Neither calculated nor measured, every value below is a machine-learned model's estimate of what the named method would find. Some random noise has been added.

Note on interstitial Na adjacent to a single Cl atom replacing Si in silicon: pair binding energy (energy of the isolated neutral defects minus that of the neutral pair) with estimated HSE06 is about 1.7 eV.
The entry for the complex formed when an interstitial W atom joins a vacancy with two Te on neighbouring lattice sites in silicon records the estimated HSE06 incremental binding energy (separate cluster and interstitial minus the combined complex, all neutral) as 1.81 eV.
The estimated HSE06 functional places the total binding energy for the BiSi2V cluster in Ge (remark: all defects neutral) at 1.92 eV.
Property: binding energy (cost of moving the two defects far apart, all species neutral); system: a single vanadium interstitial and the Ag_Si substitutional defect in adjacent positions in the SiGe, ordered as zinc blende (the real alloy is random) lattice; estimated HSE06 value: about 1.9 eV.
The estimated HSE06 data give the neutral-state binding energy for SiGe, ordered as zinc blende (the real alloy is random) containing C at an interstitial site and Bi at a site normally held by Ge as nearest neighbours as 0.8 eV.
For substitutional In on the Ge site with substitutional Sc on the Ge site as its nearest neighbour in SiGe, ordered as zinc blende (the real alloy is random), the complex binding energy (sum of the two neutral formation energies minus that of the neutral pair) at the estimated HSE06 level of theory is 0.50 eV.
The estimated HSE06 data give the neutral-state binding energy for SiGe containing Cd occupying one Ge site and Se substituting for Ge as nearest neighbours as 1.4 eV.
Checked the estimated HSE06 total complex binding energy (summed formation energies of the neutral constituents minus that of the neutral cluster) for a vacant site bordered by three B and one N in substitutional positions in Ge and got 2.2 eV.
The estimated HSE06 functional places the incremental binding energy (separate cluster and interstitial minus the combined complex, all neutral) for an extra Mn atom between lattice sites bound to a vacancy with one As on neighbouring lattice sites in Si at 3.36 eV.
Estimated HSE06 predicts the stepwise interstitial binding energy for the Cr_i defect added to a single SeV defect in Si (remark: all defects neutral) to be 2.7 eV.
The short answer is that the estimated HSE06 total binding energy (fully separated minus clustered, neutral charge states throughout) for the vacancy-dopant cluster NZnV in Ge is about 2.5 eV.
Estimated interstitial trapping energy (energy before capture minus energy after, neutral charge states throughout) for the C_i defect held at a dopant-vacancy complex of composition Be4V in Ge (Fd-3m) (estimated HSE06): 3.4 eV.
Here the pair binding energy (energy of the isolated neutral defects minus that of the neutral pair) for S at a site normally held by Ge in the first coordination shell of substitutional Pt in Ge is given by estimated HSE06 as 1.5 eV.
For Fe substituting for Ge with the Ru_i defect as its nearest neighbour in Ge (Fd-3m), the pair stabilization energy (energy saved by combining two neutral defects into a neutral complex) at the estimated HSE06 level of theory is 1.49 eV.
System: an interstitial Mo atom attached to a monovacancy with two In substituted in its first shell in Ge (Fd-3m); functional: estimated HSE06; attachment energy (one extra neutral interstitial joining a neutral cluster, positive if bound): 1.7 eV.
The entry for Re at a site normally held by Si directly beside Nb at a site normally held by Ge in SiGe, ordered as zinc blende (the real alloy is random) records the estimated HSE06 neutral-pair binding energy (positive when the pair is more stable than its separate neutral parts) as 2.4 eV.
We report the estimated HSE06 defect binding energy (pair and separate parts all uncharged, positive means bound) for an extra Li atom between lattice sites and Pt on the Ge sublattice in adjacent positions in the Ge lattice as 1.4 eV.
